Machine-learning estimates, not calculations

crystal	symmetry	system	functional	result
sapphire (Al$_2$O$_3$)	-	Nb$_\text{Al}$-Zr$_\text{Al}$ complex	ML-estimated HSE	pair binding energy (positive means attraction) for (Nb$_\text{Al}$–Zr$_\text{Al}$)$^{+1}$ formed from Nb$_\text{Al}^{0}$ + Zr$_\text{Al}^{+1}$ 0.75 eV
zinc-blende Si$_{0.5}$Ge$_{0.5}$	F-43m	Sb$_\text{Si}$-N$_\text{i}$ complex, ordered mixed crystal	ML-predicted HSE	pair binding energy (positive means attraction) for (Sb$_\text{Si}$–N$_\text{i}$)$^{+1}$ formed from Sb$_\text{Si}^{+1}$ + N$_\text{i}^{0}$ 0.12 eV
4H-SiC	P63mc	Sr on C's site next to a vacancy of C	estimated HSE	pair binding energy (positive means attraction) for (Sr$_\text{C}$–v$_\text{C}$)$^{-2}$ formed from Sr$_\text{C}^{-2}$ + v$_\text{C}^{0}$ 2.92 eV
baddeleyite-type HfO$_2$	-	H$_\text{i}$-K$_\text{i}$ complex	ML-HSE	pair binding energy (positive means attraction) for (H$_\text{i}$–K$_\text{i}$)$^{0}$ formed from H$_\text{i}^{-1}$ + K$_\text{i}^{+1}$ 0.54 eV
diamond cubic Si	Fd-3m	Ag$_\text{Si}$-B$_\text{Si}$ complex	ML-estimated HSE	pair binding energy (positive means attraction) for (Ag$_\text{Si}$–B$_\text{Si}$)$^{+1}$ formed from Ag$_\text{Si}^{+1}$ + B$_\text{Si}^{-1}$ + h⁺ 0.73 eV
ordered Hf$_{0.5}$Zr$_{0.5}$O$_2$	Pc	Mg$_\text{Zr}$-Co$_\text{i}$ complex, ordered mixed crystal	ML-estimated HSE	pair binding energy (positive means attraction) for neutral defects 6.2 eV
diamond-cubic Ge	Fd-3m	Cl on Ge's site next to Ga on Ge's site	ML-estimated HSE	pair binding energy (positive means attraction) for neutral defects 1.58 eV
beta-Ga2O3	C2/m	Fe on Ga's site next to Si on Ga's site	estimated HSE	pair binding energy (positive means attraction) for Fermi level in the middle of the gap 0.02 eV